# A fitted model's guesses (not calculations)

Compound & Symmetry & Method & Remark & Result \\
\hline
β-Al0.75In0.25GaO3/β-Al0.5Ga1.5O3 on β-Al1.25In0.5Ga0.25O3(−201) & - & an ML model of a dielectric-dependent hybrid + SOC & this method failed a lab check & conduction band offset (second layer relative to the first layer) -0.2 eV \\
SrCuIrO5 & C2/c & ML-r2SCAN and HSE06 & - & optical permittivity ε_opt 9 \\